Estimated by a model fitted to DFT

## orthorhombic HfO₂ (hafnium oxide) (space group Pca2₁, #29), pair made of Ti on the Hf site and Li at an interstitial site
ML-HSE06 results
remark: shallow levels aren't counted
(-/3-) charge transition level above the VBM: 5.97 eV